Values estimated by a neural network for materials that may not exist.

## CsRbRe2O8 [R-3m, #166]
ML-DFT-HSE06 results
predicted band gap Eg: 5.97 eV

## Be2ZnSn3As4 [Cm]
ML-r2SCAN+rVV10 results
formation enthalpy: -0.17 eV per atom

## Y2TaIr4Ga3 [P-4m2]
ML-DFT-r2SCAN results
plasma frequency ωp: 2.98 eV

## non-crystalline Ge34Sb17Te23Se26
ML-r2SCAN+rVV10 results
remark: a learned potential made the glass
E_form: -0.03 eV per atom

## V3Si on ZnS(110)
ML-DFT-r2SCAN results
specific interfacial energy: 0.80 J/m²

## Mn (manganese) [I-43m, #217], isolated Au impurity
ML-DFT-r2SCAN results
impurity solution energy relative to its pure element: -0.39 eV

## CaxPb1−xHfO3 (x = 0.5)/SrSnO3 interface, (001) orientation, at the in-plane lattice constant of LSAT
an ML model of a dielectric-dependent hybrid + SOC results
remark: this method failed a lab check
ΔEc (SrSnO3 relative to Ca0.5Pb0.5HfO3): -1.38 eV

## La2GaO2Br [Cmcm, #63]
ML-r2SCAN+rVV10 results
predicted band gap Eg: 0.00 eV

## monolayer h-BN on Nb2CS2
ML-r2SCAN+rVV10 with HSE06 band edges results
remark: this method failed a lab check
n-SBH: 3.98 eV

## AlAs0.125Sb0.875/In0.0625Al0.875Ga0.0625Sb on Zn0.375Cd0.625Se(001)
ML-HSE06 + SOC results
remark: this method failed a lab check
ΔEv (AlAs0.125Sb0.875 relative to In0.0625Al0.875Ga0.0625Sb): -0.19 eV

## Ba2ZnN2(101)/GaAs(100) interface
ML-r2SCAN+rVV10 with HSE06 band edges results
ΔEv (Ba2ZnN2 relative to GaAs): -0.55 eV

## V4C [I41/amd, #141]
ML-DFT-r2SCAN results
formation enthalpy: -0.28 eV per atom

## InSi3C3Sb [Pmm2, #25], (122) facet
ML-DFT-r2SCAN results
E_surf: 1.20 J/m²

## ZnGeN2(010)/trigonal Si3N4(10-10) interface
ML-r2SCAN+rVV10 with HSE06 band edges results
ΔEv (ZnGeN2 relative to Si3N4): -0.31 eV

## TbFe2Ge2 [I4/mmm, #139], (100) facet
an ML model of the study of adsorption in HSE06+D4 (starting from r2SCAN's structures) results
O adsorption energy (HSE06+D4): -1.40 eV

## YHfH2S [P-3, #147]
ML-DFT-r2SCAN results
electron-phonon resistivity at 300 K: 38.9 μΩ cm

## IrSb2 [P21/c, #14], substitutional Ge on the Sb site (Ge(Sb))
ML-DFT-HSE06 results
remark: further charges may be stable
(1-/0) level relative to the valence band maximum: 0.00 eV

## TiB(101) contact to AlN(11-20), fit 2
ML-r2SCAN+rVV10 with HSE06 band edges results
remark: this method failed a lab check
n-SBH: 2.33 eV

## Na10Cd3Zn2Se5S20 [C2, #5]
ML-DFT-r2SCAN results
bulk modulus B0: 28.1 GPa

## YBiO3 [P4/nmm, #129]
ML-DFT-r2SCAN results
optical dielectric constant: 5.46

## Rb2TiO3(TeO3) [P213]
ML-DFT-HSE06 results
predicted band gap Eg: 4.32 eV

## Cs2AgNbS4 [Fddd]
ML-r2SCAN and r2SCAN+rVV10 results
static εr: 6.51

## AgZrF6 [P-1, #2], (010) facet, from the bulk band edges
ML-DFT-HSE06 results
IP: 10.04 eV

## Na2Cu2Zr3S8 [C2/m, #12], neutral vacant S site (Va(S)), S-rich growth conditions
ML-r2SCAN+rVV10 results
formation energy: 3.44 eV

## NaBiGeTe3 [P3m1, #156]
ML-r2SCAN+rVV10 results
effective mass of electrons: 0.241 m0

## ErS on InGaP2(001)
ML-DFT-r2SCAN results
specific interfacial energy: 0.07 J/m²

## Eu2TiO5 [Cmcm, #63], calculated at 300 K
ML-DFT-r2SCAN results
isotopically pure κph: 5.1 W m-1 K-1

## La0.5Y0.5Al0.25Sc0.75O3/KNbO3 on K0.5Ag0.5NbO3(001)
an ML model of a dielectric-dependent hybrid + SOC results
remark: this method failed a lab check
ΔEv (La0.5Y0.5Al0.25Sc0.75O3 relative to KNbO3): -0.09 eV

## Rh2CuSi [Immm, #71]
ML-DFT-r2SCAN results
bulk modulus B0: 227 GPa

## Sr4TiN4 [P-1]
ML-DFT-r2SCAN results
predicted band gap Eg: 1.46 eV

## K2PaNpN4 [P2/m, #10]
ML-optB86b-vdW results
predicted band gap Eg: 0.43 eV

## Be7TaS8 [Pmmm, #47]
ML-r2SCAN+U results
formation enthalpy: -1.06 eV per atom